C26H32N10NiS2 (space group P-1) by ML-r2SCAN+rVV10 -> electron effective mass m* 12.2 m₀
AgInB2F8 (space group P-1) by ML-DFT (r2SCAN) -> electron effective mass m* 1.01 m₀
Ta6ErTlBr18 (space group P-31c) by ML-r2SCAN+rVV10 -> electron effective mass m* 6.2 m₀
InGaB2O6 (space group R-3) by ML-DFT (r2SCAN) -> electron effective mass m* 0.48 m₀